Surrogate-model predictions

surrogate r²SCAN run on zinc-blende ZnTe, La_i diffusion, q=+3 finished: migration barrier = 1.38 eV
ML-estimated r²SCAN run on hcp titanium, vacancy-mediated Mn diffusion on the Ti sublattice finished: migration barrier = 0.73 eV
ML-estimated HSE run on 4H-carborundum, vacancy-mediated Bi diffusion on the C sublattice, q=-2 finished: migration barrier = 4.09 eV
ML-r²SCAN run on GaP (space group F-43m), S migration by the interstitial mechanism, zinc-blende, charge -2 finished: migration barrier = 1.14 eV
estimated r²SCAN run on zircon-type ZrSiO4, Hf_i diffusion, q=+4 finished: migration barrier = 1.13 eV
surrogate r²SCAN run on rhombohedral yttrium oxide fluoride, Pd_i diffusion, q=+1 finished: migration barrier = 1.51 eV
ML-predicted r²SCAN run on β-gallia, vacancy-mediated Ni diffusion on the Ga sublattice, q=+4 finished: migration barrier = 2.76 eV
ML-estimated r²SCAN run on zinc-blende aluminium arsenide, B_i diffusion, q=+3 finished: migration barrier = 1.16 eV
ML-predicted HSE run on GeO2 (space group P42/mnm), As migration by the interstitial mechanism, rutile, charge +5 finished: migration barrier = 1.18 eV
ML-r²SCAN run on YF3 (space group Pnma), La migration by the interstitial mechanism, orthorhombic, charge +3 finished: migration barrier = 2.11 eV
ML-r²SCAN run on bulk 2H-tungsten(IV) selenide, Fe_i diffusion, q=0 finished: migration barrier = 1.05 eV
estimated r²SCAN run on diamond-cubic elemental silicon, vacancy-mediated Fe diffusion on the Si sublattice, q=+1 finished: migration barrier = 1.24 eV